Sc(0001) bonded to corundum-structured Al₂O₃(0001) / ML-r2SCAN+rVV10 with HSE06 band edges / n-type Schottky barrier height: 3.24 eV
TiN(001) bonded to LiNbO₃(11−20) / ML-r2SCAN+rVV10 with HSE06 band edges / n-type Schottky barrier height: 0.77 eV
Cd(0001) on MgCO3(10−14) (calcite structure) / ML-r2SCAN+rVV10 with HSE06 band edges / n-type Schottky barrier height: 2.33 eV
In(101) bonded to LaScO₃(001) / ML-r2SCAN+rVV10 with HSE06 band edges / n-type Schottky barrier height: 2.22 eV
NiAl(110) bonded to Mg-terminated KMgF₃(001) / ML-r2SCAN+rVV10 with HSE06 band edges / n-type Schottky barrier height: 4.27 eV
Al(111) bonded to Sb₂O₃(100) / ML-r2SCAN+rVV10 with HSE06 band edges / n-type Schottky barrier height: 0.93 eV
Na(110) bonded to Si-terminated La₂SiO₅(010) / ML-r2SCAN+rVV10 with HSE06 band edges / n-type Schottky barrier height: 1.09 eV
Sr(111) bonded to Y₂Si₂O₇(111) / ML-r2SCAN+rVV10 with HSE06 band edges / n-type Schottky barrier height: 1.21 eV
AgMg(110) bonded to LaScO₃(001) / ML-r2SCAN+rVV10 with HSE06 band edges / n-type Schottky barrier height: 1.89 eV
CuPd(110) bonded to SnO₂(101) / ML-r2SCAN+rVV10 with HSE06 band edges / n-type Schottky barrier height: 0.17 eV
Ru(0001) bonded to CeO₂(110) / ML-r2SCAN+rVV10 with HSE06 band edges / n-type Schottky barrier height: 0.83 eV
CoAl(110) on SrSnO3(001) (orthorhombic perovskite structure) / ML-r2SCAN+rVV10 with HSE06 band edges / n-type Schottky barrier height: 0.04 eV
CuZn(110) on MgTiO3(0001) (ilmenite structure) / ML-r2SCAN+rVV10 with HSE06 band edges / n-type Schottky barrier height: 1.99 eV
Pt(111) on La2O3(0001) (A-type sesquioxide structure) / ML-r2SCAN+rVV10 with HSE06 band edges / n-type Schottky barrier height: 3.19 eV
CoAl(110) bonded to Hf-terminated SrHfO₃(101) / ML-r2SCAN+rVV10 with HSE06 band edges / n-type Schottky barrier height: 2.63 eV
Ba(110) on LaAlO3(11−20) (rhombohedral perovskite structure) / ML-r2SCAN+rVV10 with HSE06 band edges / n-type Schottky barrier height: 0.69 eV
Cu(111) bonded to LaOCl(001) / ML-r2SCAN+rVV10 with HSE06 band edges / n-type Schottky barrier height: 1.83 eV
Mo(110) on SnO2(110) (rutile structure) / ML-r2SCAN+rVV10 with HSE06 band edges / n-type Schottky barrier height: -0.38 eV
Au(111) bonded to Hf-terminated SrHfO₃(101) / ML-r2SCAN+rVV10 with HSE06 band edges / n-type Schottky barrier height: 3.32 eV
Sb(0001) bonded to Li₃PO₄(010) / ML-r2SCAN+rVV10 with HSE06 band edges / n-type Schottky barrier height: 5.03 eV
Rh(001) bonded to YVO₄(100) / ML-r2SCAN+rVV10 with HSE06 band edges / n-type Schottky barrier height: 0.68 eV
Sn(100) bonded to HfGeO₄(001) / ML-r2SCAN+rVV10 with HSE06 band edges / n-type Schottky barrier height: 1.59 eV
In(101) bonded to YAlO₃(010) / ML-r2SCAN+rVV10 with HSE06 band edges / n-type Schottky barrier height: 3.52 eV
TiAl(101) bonded to Li₂O(110) / ML-r2SCAN+rVV10 with HSE06 band edges / n-type Schottky barrier height: 2.71 eV
Ir(111) bonded to YPO₄(100) / ML-r2SCAN+rVV10 with HSE06 band edges / n-type Schottky barrier height: 4.24 eV
NiAl(110) bonded to LaScO₃(100) / ML-r2SCAN+rVV10 with HSE06 band edges / n-type Schottky barrier height: 2.21 eV
Pd(111) on Hf-ended SrHfO3(010) (orthorhombic perovskite structure) / ML-r2SCAN+rVV10 with HSE06 band edges / n-type Schottky barrier height: 3.21 eV
Mo(110) bonded to MgSiN₂(100) / ML-r2SCAN+rVV10 with HSE06 band edges / n-type Schottky barrier height: 2.79 eV
CuPd(110) bonded to quartz-structured SiO₂(0001) / ML-r2SCAN+rVV10 with HSE06 band edges / n-type Schottky barrier height: 2.61 eV
Fe(110) bonded to SrMoO₄(112) / ML-r2SCAN+rVV10 with HSE06 band edges / n-type Schottky barrier height: 0.84 eV
TiN(001) bonded to polar orthorhombic hafnia-structured HfO₂(100) / ML-r2SCAN+rVV10 with HSE06 band edges / n-type Schottky barrier height: 1.58 eV
Co(0001) bonded to anatase-structured TiO₂(101) / ML-r2SCAN+rVV10 with HSE06 band edges / n-type Schottky barrier height: 0.18 eV